Estimated by a model fitted to DFT

ZrS₃(001)/K₂PtCl₄(201) by surrogate r²SCAN+rVV10 → separation work 0.2 J/m2